# Learned estimates of DFT results for possibly hypothetical materials (not calculations)

ML-r²SCAN predicts that Mg5PdIn2Zn2 [P4/mbm] has an imaginary part of the dielectric constant due to interband transitions at 1 eV of 72.
ML-r²SCAN+rVV10 shifted to the HSE06 gap predicts that K2Y2TlBr7Cl4 [P-1] has an optical absorption edge at 1 μm⁻¹ (direct transitions only) of 2.92 eV.
ML-r²SCAN predicts that NiPt<sub>6</sub>Sn [No. 10] has a reflectivity for light of wavelength 450 nm of 59.5 %.
ML-r²SCAN predicts that Cu<sub>3</sub>Na<sub>3</sub>Pd<sub>5</sub>Sb<sub>2</sub> [No. 123] has a lowest plasma frequency ω<sub>p</sub> of 3.04 eV.
ML-r²SCAN gives Mn5Sn6 [Cmmm] a Young's modulus of 86 GPa.
ML-HSE06 gives the (021) facet of strontium metaphosphate [No. 15] (from the bulk band edges) a conduction band minimum below the vacuum level of 2.13 eV.
ML-r²SCAN+rVV10 predicts that Ca<sub>15</sub>Cl<sub>2</sub>H<sub>18</sub>O [No. 5] has an energy offset of the second conduction band from the first of 0.12 eV.
ML-r²SCAN gives AlV<sub>4</sub>Y [No. 216] a DOS at the Fermi level of 0.93 per eV per atom.
ML-r²SCAN+rVV10 predicts that cubic AcH<sub>2</sub>(111) with a cubic Pt(111) overlayer has a contact potential difference of 3.37 eV.
ML-r²SCAN+rVV10 predicts that P42/m PdS(110) on Pmc21 AlGaN2(010) [wurtzite (10-10)] has a dipole-induced potential shift at the interface of 0.55 eV.
ML-r²SCAN gives C<sub>17</sub>H<sub>15</sub>IO<sub>2</sub>S [No. 2] a R (below E<sub>g</sub>) of 0.078.
ML-r²SCAN gives Ta4Co8AsSi3 [Pm-3m] a maximum magnetic moment on an individual atom of 1.32 Bohr magnetons.
ML-HSE06+SOC gives In0.1875Al0.125Ga0.6875As/Hg0.25Cd0.75S0.375Se0.625 on InP(001) a predicted energy gap of In<sub>0.1875</sub>Al<sub>0.125</sub>Ga<sub>0.6875</sub>As of 0.85 eV.
ML-r²SCAN+rVV10 gives BaMg<sub>2</sub>Sb<sub>2</sub> [No. 12] a B/G of 1.61.
ML-r²SCAN+rVV10 predicts that Co(0001) on Ta-terminated Ta<sub>2</sub>N(0001) (remark: this method failed a lab check) has a work of adhesion W<sub>ad</sub> (at most 2γ_metal) of 5.1 J/m2.
ML-r²SCAN gives F<sub>7</sub>In<sub>2</sub>Pd<sub>2</sub> [No. 12] a largest intraband plasma frequency of 3.27 eV.
ML-r²SCAN+U shifted to the HSE06 gap predicts that BO<sub>5</sub>V<sub>3</sub> [No. 18] has an optical absorption edge at 1 μm⁻¹ (direct transitions only) of 1.52 eV.
ML-r²SCAN predicts that MgMn6GaIn5 [P-6m2] has a DFT+SOC formation energy of -0.07 eV atom⁻¹.
ML-r²SCAN+rVV10 gives Ag<sub>2</sub>CdO<sub>2</sub>Se<sub>2</sub>Sn [No. 10] a N(E<sub>F</sub>) of 0.0287 per eV per atom.
ML-r²SCAN+rVV10 and r²SCAN predicts that AgGaS<sub>4</sub>Zn<sub>2</sub> [No. 121] has a maximum thickness-shear-mode (TSM) coupling coefficient k² of 1.2 %.
ML-r²SCAN gives Al<sub>2</sub>Au<sub>3</sub>NiSc<sub>2</sub> [No. 156] an imaginary part of the dielectric constant due to interband transitions at 3 eV of 14.0.
ML-r²SCAN predicts that barium metaphosphate [No. 15] (at 300 K) has a median speed of heat-carrying phonons of 2.34 km/s.
ML-r²SCAN predicts that Cu<sub>4</sub>SnY [No. 191] has a cell volume per atom of 16.2 Å3/atom.
ML-r²SCAN predicts that Sr2La4MnCr2Se18 [Cc] (at 300 K) has a median speed of heat-carrying phonons of 1.68 km/s.